Rough figures, taken from calculations and perturbed at random

Crystal, Symmetry, System, Functional, Remark, Energy barrier for migration along [0 0 1] [eV]
HfO₂, Pca2₁, "Naᵢ diffusion, polar orthorhombic, singly positive", approximate HSE, "2 of the search's elastic bands or relaxations gave no result, which could hide a lower path", 2.36